Estimates, from a fitted model

# ML-estimated thermal conductivity [W/(m K)]; ML-estimated bulk modulus B [GPa]; ML-estimated volume per atom [Å³]; ML-estimated melting point [K]
Te2In0.25Ag0.4P0.75Cu0.55 = 0.83 33 27.3 767
Sn3Ir = 9.1 110 21.8 1264
Ca3Nd4O9 = 1.84 120 15.12 2235
CdSnSb2 = 3.41 48 33.9 679
Rb4PbCl6 = 0.473 14 33.9 841
SCl4 = 1.33 7.4 28.2 254
Zn2SiS2Se2 = 2.03 51 22.0 1318
SnPbSe2 = 0.95 48 27.7 1174
P-3m1 TbZn2As2 = 3.15 69 20.9 1574
GaO = 20.1 100 14.67 1619
CaSmCrMnSe6 = 1.03 62 22.8 1367
SiS = 10.3 28 21.6 1183
Rb2Ga2Sb3 = 1.38 25 33.9 915
K2MnAs2S6 = 1.16 20 25.7 766
In0.93Yb0.07TmO3 = 5.8 170 13.52 2272
LaBiSe3 = 0.66 53 28.0 1417
Nd6NiBi2 = 2.03 49 29.4 1382
orthorhombic AgZr2N3 (Pnma, no. 62) = 5.6 170 13.27 2090
FeGe2HO6 = 5.4 90 10.99 1198
CeRu4Ge12 = 2.71 130 17.01 1436
P-3m1 Eu2BaTe3 = 1.75 34 38.0 1778
MgGeP2 = 21.5 71 21.9 1318
BeGeAs2 = 37.1 78 19.59 1392
R-3 SrPdCl6 = 1.13 24 25.3 653